Estimated by a model fitted to DFT

ML-estimated r²SCAN+rVV10 gives the BiOCl(001) (matlockite type)–Zn(0001) interface (remark: this method failed a lab check: a work of adhesion's change between two substrates) a work of separation of 0.27 J/m².

ML-estimated r²SCAN+rVV10 predicts that the L10 NbIr(100)/cubic Rb2Se(110) interface (remark: this method failed a lab check: work of separation) has a work of separation of 1.31 J/m².

ML-estimated r²SCAN+rVV10 gives Pm-3n Nb3Sn(111) on P63/mmc SrCuAs(0001) (remark: this method failed a lab check: work of separation) a work of separation of 1.93 J/m².

ML-estimated r²SCAN+rVV10 predicts that the cubic MgAl2O4(110)/orthorhombic LaInO3(100) interface has a work of separation of 2.28 J/m².